Estimated by a model fitted to DFT

| formula | functional | remark | result |
|---|---|---|---|
| ScSe(100)/CsO(011) | ML-r²SCAN+rVV10 | this method failed a lab check: work of separation | separation work 0.3 J/m² |
| C2/m NbTe2(20-1) on F-43m GaN(111)A | ML-r²SCAN+rVV10 | this method failed a lab check: work of separation | separation work 1.1 J/m² |
| V(110) coating on V-ended VB2(0001) (aluminium diboride type) | ML-r²SCAN+rVV10 | this method has passed no lab check, and failed one on pairs that react | ideal work of separation (W_sep) 5.5 J/m² |
| Pb(001) coating on SnO(001) (litharge type) | ML-r²SCAN+rVV10 | this method failed a lab check: a work of adhesion's change between two substrates | ideal work of separation (W_sep) 0.3 J/m² |
| C2/m TiO(20-1) on Pm-3m Pd3Sn(100) | ML-r²SCAN+rVV10 | - | separation work 3.1 J/m² |
| rhombohedral MoS2(0001)/CaMg2N2(0001) | ML-r²SCAN+rVV10 | - | separation work 0.6 J/m² |
| Zn2SnO4(011) [spinel (111)]/cubic ZrO2(111) | ML-r²SCAN+rVV10 | - | separation work 2.6 J/m² |
| Ru5Si3(110)/KZnF3(110) | ML-r²SCAN+rVV10 | this method failed a lab check: work of separation | separation work 0.9 J/m² |
| Zr(10-10)/Ti2InN(0001) | ML-r²SCAN+rVV10 | - | separation work 3.9 J/m² |
| I4/mcm Mo2B(101) on I41/amd Sn(101) | ML-r²SCAN+rVV10 | - | separation work 3 J/m² |
| BaF2(110)/LuTaO4(11-1) | ML-r²SCAN+rVV10 | - | separation work 0.7 J/m² |
| Ni3Si(110)/NdHg(111) | ML-r²SCAN+rVV10 | - | separation work 3.3 J/m² |